| Crystal | Symmetry | Method | Vibrational contribution to the free energy at 1000 K [meV atom⁻¹] |
|---|---|---|---|
| Fr$_3$KS$_2$ | P$\bar{4}$m2 | ML-r²SCAN+rVV10 | -580 |
| CuNiAuO$_4$ | Imma | ML-r²SCAN+U | -244 |
| HfSn2Hg3As6Se24 | P-3 | ML-r²SCAN+rVV10 | -483 |
| BaFe(SeO$_4$)$_2$ | P$\bar{1}$ | ML-r²SCAN+U | -241 |
| MnPAu$_4$ | C2/m | ML-r²SCAN+rVV10 | -506 |
| CuZn$_2$AlSe$_4$ | Imm2 | ML-r²SCAN+rVV10 | -404 |
| SrAu2C2 | I4/mcm | ML-r2SCAN | -370 |
| LiBe$_4$BN$_4$ | R$\bar{3}$m | ML-r2SCAN | -48 |
| RbAl3 | Pnma | ML-r²SCAN+rVV10 | -390 |
| Sr$_3$CaGeN$_4$ | C2/m | ML-r2SCAN | -288 |
| Sc$_2$GeO$_5$ | C2/c | ML-r2SCAN | -182 |
| RbBa$_4$(BO$_3$)$_3$ | Ama2 | ML-r2SCAN | -249 |
| CaTiF$_6$ | R$\bar{3}$ | ML-r2SCAN | -298 |
| Ge$_2$IrTe$_2$Se$_2$ | C2/m | ML-r²SCAN+rVV10 | -433 |
| RbCrMo$_2$O$_8$ | P$\bar{3}$m1 | ML-r²SCAN+U | -246 |
| In$_3$Ga$_7$Ge$_4$Au$_6$S$_{26}$ | I$\bar{4}$2m | ML-r²SCAN+rVV10 | -381 |